Rough figures, taken from calculations and perturbed at random.

Note on Mg substituting for Al, Ga or In at the In₀.₅Al₀.₅As/In₀.₅Ga₀.₅As(001) interface (0.72 × 10¹⁴ atoms per square centimeter): E(solute at interface) − E(solute in bulk In₀.₅Al₀.₅As) with approximate r2SCAN meta-GGA is about -0.14 eV.
For a system consisting of Ga in place of Ge or Si at the interface of Si0.75Ge0.25 on Si(110) (0.6×10¹⁴ per cm²) (remark: the alloy is an ordered stand-in), the approximate r2SCAN meta-GGA dopant segregation energy (interface minus Si bulk) is about -0.20 eV.
Q: What is the approximate r2SCAN meta-GGA E(solute at interface) − E(solute in bulk AlAs) for substitutional O on the As site at the AlAs/GaAs(001) interface (1.56 × 10¹⁴ atoms per square centimeter) (remark: a nearly equal site gives another shift)? A: 0.01 eV.
Approximate r2SCAN meta-GGA puts the E(solute at interface) − E(solute in bulk In₀.₅Ga₀.₅As) for Zn substituting for Ga or In at the In₀.₅Ga₀.₅As/InP(001) interface (1.43 × 10¹⁴ atoms per square centimeter) at about 0.0 eV.
